Estimates, from a fitted model

# ML-estimated bulk modulus [GPa]; ML-estimated thermal conductivity [W m⁻¹ K⁻¹]
Os2P | 318, 17.1
K4Li2Pd2S5 | 26.5, 1.39
CEr2Ge4N6 | 120, 4.78
Ce0.82Zr0.18O2 | 196, 6.1
Tm2O21N6 | 21.1, 1.52
Na2Mg3S4 | 44.0, 2.70
Sr4Zn6Si6Cl2O21 | 88, 1.74
Se2C | 5.8, 4.44